{"compound": "PdGe on InAs(001)", "method": "ML-r²SCAN", "interfacial energy γ [J/m2]": 0.74}
{"compound": "TiOs/Si(100) Schottky contact", "method": "ML-r²SCAN", "interfacial energy γ [J/m2]": 1.21}
{"compound": "Pd2Ge on α-Ga2O3(0001)", "method": "ML-r²SCAN", "interfacial energy γ [J/m2]": 1.73}
{"compound": "ScNiSi/Si(100) Schottky contact", "method": "ML-r²SCAN", "interfacial energy γ [J/m2]": 0.90}
{"compound": "ScPt₃/AlSb(001) Schottky contact", "method": "ML-r²SCAN", "interfacial energy γ [J/m2]": 0.06}
{"compound": "PdGe/InAs(110) Schottky contact", "method": "ML-r²SCAN", "interfacial energy γ [J/m2]": 0.68}
{"compound": "Co on GaP(110)", "method": "ML-r²SCAN", "interfacial energy γ [J/m2]": 1.55}
{"compound": "MoB/6H-SiC(0001̄) Schottky contact", "method": "ML-r²SCAN", "interfacial energy γ [J/m2]": 2.41}
{"compound": "ZrGe₂/BP(110) Schottky contact", "method": "ML-r²SCAN", "interfacial energy γ [J/m2]": 1.26}
{"compound": "Ta₂AlC/CdTe(001) Schottky contact", "method": "ML-r²SCAN", "interfacial energy γ [J/m2]": 0.71}
{"compound": "Hf₂Pd/β-Ga₂O₃(2̄01) Schottky contact", "method": "ML-r²SCAN", "interfacial energy γ [J/m2]": -3.82}
{"compound": "ZrCr₂/Ge(110) Schottky contact", "method": "ML-r²SCAN", "interfacial energy γ [J/m2]": -0.18}
{"compound": "ZrW₂/β-Ga₂O₃(001) Schottky contact", "method": "ML-r²SCAN", "interfacial energy γ [J/m2]": -1.85}
{"compound": "ScPd3 on AlGaAs2(001)", "method": "ML-r²SCAN", "interfacial energy γ [J/m2]": 0.45}
{"compound": "Hf₂Ga₃/AlGaAs₂(110) Schottky contact", "method": "ML-r²SCAN", "interfacial energy γ [J/m2]": 0.92}
{"compound": "ZrN/Si(100) Schottky contact", "method": "ML-r²SCAN", "interfacial energy γ [J/m2]": 1.67}
{"compound": "Zr₅Pb₃/InGaAs₂(110) Schottky contact", "method": "ML-r²SCAN", "interfacial energy γ [J/m2]": -0.50}
{"compound": "CoSn₂/AlAs(110) Schottky contact", "method": "ML-r²SCAN", "interfacial energy γ [J/m2]": 0.86}
{"compound": "RhPb/4H-SiC(0001) Schottky contact", "method": "ML-r²SCAN", "interfacial energy γ [J/m2]": 0.92}
{"compound": "LaS/H-terminated diamond(110) Schottky contact", "method": "ML-r²SCAN", "interfacial energy γ [J/m2]": -0.04}
{"compound": "HfIr₃/c-BN(001) Schottky contact", "method": "ML-r²SCAN", "interfacial energy γ [J/m2]": 3.91}
{"compound": "RhPb₂/InAlP₂(001) Schottky contact", "method": "ML-r²SCAN", "interfacial energy γ [J/m2]": 0.60}
{"compound": "NiSb₂/H-terminated diamond(111) Schottky contact", "method": "ML-r²SCAN", "interfacial energy γ [J/m2]": -0.35}
{"compound": "Au2Pb on Si(110)", "method": "ML-r²SCAN", "interfacial energy γ [J/m2]": 0.51}
{"compound": "Co on 6H-SiC(000-1)", "method": "ML-r²SCAN", "interfacial energy γ [J/m2]": 2.51}
{"compound": "TaCr₂/β-Ga₂O₃(100) Schottky contact", "method": "ML-r²SCAN", "interfacial energy γ [J/m2]": -0.51}
{"compound": "RhSn₂/ZnTe(001) Schottky contact", "method": "ML-r²SCAN", "interfacial energy γ [J/m2]": 0.83}
{"compound": "MgAg/AlN(101̄0) Schottky contact", "method": "ML-r²SCAN", "interfacial energy γ [J/m2]": 1.76}
{"compound": "NiP₃/F-terminated diamond(111) Schottky contact", "method": "ML-r²SCAN", "interfacial energy γ [J/m2]": -4.32}
{"compound": "ScB₂/InGaP₂(001) Schottky contact", "method": "ML-r²SCAN", "interfacial energy γ [J/m2]": 0.53}
{"compound": "Ti₂Pd₃/AlGaN₂(0001̄) Schottky contact", "method": "ML-r²SCAN", "interfacial energy γ [J/m2]": 0.59}
{"compound": "V₂C/InGaAs₂(110) Schottky contact", "method": "ML-r²SCAN", "interfacial energy γ [J/m2]": 1.46}